compound & theory & result \\
\hline
PbClF(001) (P4/nmm) grown on InGaZnO4(11-20) (R3m) & ML-r2SCAN+rVV10 with HSE06 band edges & hole barrier from PbClF into InGaZnO4 -0.6 eV \\
RuSi(110) (P2_13) grown on LaOF(100) (P4/nmm) & ML-r2SCAN+rVV10 with HSE06 band edges & hole barrier from RuSi into LaOF 3.2 eV \\